Surrogate-model predictions

Formula & Functional & W$_{sep}$ [J/m²] \\
\hline
Cmc21 WP2(010) on I4/mcm Zr2Si(001) & ML-predicted r²SCAN+rVV10 & 3.7 \\
P63/mmc Ti2GaN(10-11) on P63/mmc AlTi4N3(0001) & ML-predicted r²SCAN+rVV10 & 4.2 \\